ML-r²SCAN gives Mg$_{4}$Al$_{2}$GaSnIr$_{4}$ (space group P1) a CIE 1976 lightness of 76.8. ML-r²SCAN predicts that TaSiN$_{3}$ (space group Pc) has a total IR intensity of 10529 km/mol. ML-r²SCAN gives CaAtF (space group P4/nmm) an estimated rate of change of the minimum vertical gap with the natural logarithm of volume of -1.42 eV. ML-r²SCAN gives Nb6MoNi (space group I4/mmm) a ħω_p (intraband, unscreened) of 4.61 eV.